Machine-learning estimates, not calculations

ML-r2SCAN+rVV10 gives the NiSb2(110) [Pnnm]/ThNi2(10-11) [P6/mmm] interface a work of separation of 2.65 J/m2.

ML-r2SCAN+rVV10 gives the ZrB12(100) [Fm-3m]/SmSF(001) [P4/nmm] interface (remark: this method failed a lab check: work of separation) a work of separation of 1.52 J/m2.

ML-r2SCAN+rVV10 predicts that the HoTl(111) [Pm-3m]/PrMg2(111) [Fd-3m] interface has a work of separation of 1.9 J/m2.

ML-r2SCAN+rVV10 gives I-42m V3S(101) on Pm-3m NdZn(111) a work of separation of 2.82 J/m2.

ML-r2SCAN+rVV10 gives the K(110) [Im-3m]/SrSn(010) [Cmcm] interface a work of separation of 0.31 J/m2.

ML-r2SCAN+rVV10 predicts that Pm-3m NbIr3(100) on I-42d ZnCN2(110) (remark: this method failed a lab check: work of separation) has a work of separation of 1.57 J/m2.

ML-r2SCAN+rVV10 predicts that P63/mmc AuSn(10-10) on I-42d MgGeAs2(001) (remark: this method failed a lab check: work of separation) has a work of separation of 1.29 J/m2.

ML-r2SCAN+rVV10 gives the ZrPtGe(001) [Pnma]/K2Se3(110) [Cmc2_1] interface (remark: this method failed a lab check: work of separation) a work of separation of 1.33 J/m2.